# Values estimated by a neural network for real and hypothetical materials (not calculations)

Zr(0001) on rhombohedral oxyfluoride-type YOF(0001) was studied in ML-r2SCAN+rVV10 with HSE06 band edges, where its Schottky barrier to the conduction band equals 1.92 eV.